At the ML-r²SCAN level, the (110) face of ordered Mg₀.₅Zn₀.₅Ga₃ in P4/mmm shows a surface energy γ of 0.5 J/m2.

According to ML-r2SCAN+rVV10, the (10-14) surface of KSnCl3 in R3c has a surface energy γ of 0.2 J/m2.